These calculated values have been blurred a little, so none is exact

| formula | space group | case | theory | remark | result |
|---|---|---|---|---|---|
| SiC | P63mc | Cl interstitial, q = -1, 4H | approximate r2SCAN | - | migration barrier (within the (0 0 1) plane) 1.52 eV |
| hafnon (HfSiO4) | - | P_Si substitutional defect and substitutional B on the Si site side by side | approximate HSE06 | some electrons of B_Si–P_Si(-4) may be the host's own; B_Si–P_Si(-4) may not be converged | transition level above valence band (-2/-4) 6.37 eV |
| β-Si3N4 | - | Ge on Si's site next to O on N's site | approximate HSE06 | the host may rearrange around Ge_Si–O_N(-3); some electrons of Ge_Si–O_N(-3) may be the host's own | distance of the -1/-3 level below the conduction band 0.99 eV |
| rock-salt MgO | - | scandium replacing a magnesium atom beside scandium replacing a magnesium atom | approximate HSE06 | - | transition level above valence band (+2/+1) 4.71 eV |
| HfO2 | Pca21 | F_O substitution paired with La substituting for Hf | approximate HSE06 | the host may rearrange around F_O–La_Hf(+2); the host may rearrange around La_Hf(+1) | binding energy (positive if they attract) (F_O(+1) + La_Hf(+1) → F_O–La_Hf(+2)) 0.01 eV |
| bixbyite In2O3 | Ia-3 | single Al atom replacing In as a nearest neighbour of the Hf_In substitutional defect | approximate HSE06 | - | reaction energy gain for Al_In(0) + Hf_In(+1) → Al_In–Hf_In(+1) 0.08 eV |
| diamond (C) | - | B on C's site next to N on C's site | approximate HSE06 | - | transition level above valence band (0/-1) 4.81 eV |
| corundum (Al2O3) | - | Hf on the Al site next to a Mg_Al substitution | approximate HSE06 | - | association energy for Hf_Al(+1) + Mg_Al(0) → Hf_Al–Mg_Al(+1) 0.14 eV |
| wurtzite GaN | - | C substituting for Ga next to Li at a site normally held by Ga | approximate HSE06 | - | 0/-1 thermodynamic level (from VBM) 1.63 eV |
| zinc-blende BAs | - | V_As-H_i pair | approximate HSE06 | v_As–H_i can rearrange into a lower defect; v_As(+1) can rearrange into a lower defect | binding energy (attraction positive) for v_As(+1) + H_i(0) → v_As–H_i(+1) 3.51 eV |
| SiGe, ordered as zinc blende (the real alloy is random) | - | mobile interstitial Ta, q = 0, unpaired electrons: 1 | approximate r2SCAN | If the spin changes on the way, to 3 unpaired electrons, the barrier in r2SCAN could be as low as 2.05 eV; If the spin changes on the way, to 3 unpaired electrons, the barrier in HSE06 could be as low as 2.01 eV | energy barrier for diffusion (excluding formation) (in all three dimensions) 2.18 eV |
| alpha-quartz SiO2 | P3221 | P substituting for Si paired with a missing O atom | approximate HSE06 | - | binding energy when E_F lies at mid-gap 0.23 eV |